Estimated by a model fitted to DFT

compound & method & remark & result \\
\hline
La (001) on anti-rutile-structured Ti2N (101) & estimated r2SCAN+rVV10 & this method has passed no lab check, and failed one on pairs that react & reversible work per unit area to separate the interface into two free surfaces 2.5 J/m² \\
TmTl (110) with a Nb2GaC (0001) overlayer & estimated r2SCAN+rVV10 & - & work per unit area to separate the interface into two free surfaces 3.2 J/m² \\
V5Si3 (101) with a PaIr3 (100) overlayer & estimated r2SCAN+rVV10 & - & work per unit area to separate the interface into two free surfaces 5.6 J/m² \\
Mg2V2O7 (001) with a SrMoO4 (101) overlayer & estimated r2SCAN+rVV10 & - & work per unit area to separate the interface into two free surfaces 0.7 J/m² \\